Estimates for ideal, clean interfaces

We ran ML-r2SCAN+rVV10 on a film of copper(001) on Si-terminated pentamolybdenum trisilicide (110) (W5Si3 type) (remark: this method has passed no lab check, and failed one on pairs that react) and found that its work of separation is 3.18 J/m².
We ran ML-r2SCAN+rVV10 on Pbcn FeAl3Si2(001) on Pm-3m NbO(110) and found that its work of separation is 2.62 J/m².
We ran ML-r2SCAN+rVV10 on P63/mmc CrSb(0001) on P-3m1 CaMg2N2(0001) (remark: this method failed a lab check: work of separation) and found that its work of separation is 1.6 J/m².
When a film of lithium(110) on Sn-terminated titanium tin carbide (0001) (211 MAX type) is calculated with ML-r2SCAN+rVV10 (remark: this method has passed no lab check, and failed one on pairs that react), the work of separation is 2.28 J/m².
When BaNbO3(100) on top of lanthanum yttrium oxide (100) is calculated with ML-r2SCAN+rVV10 (remark: this method failed a lab check: work of separation), the work of separation is 1.39 J/m².
When Ta2GaC(0001) on top of ruthenium dioxide (101) is calculated with ML-r2SCAN+rVV10, the work of separation is 5.12 J/m².
When pentatungsten trisilicide (101) on top of TiIr3(111) is calculated with ML-r2SCAN+rVV10, the work of separation is 5.16 J/m².
When copper tantalum selenide (100) on top of NaInSe2(10-14) is calculated with ML-r2SCAN+rVV10, the work of separation is 0.67 J/m².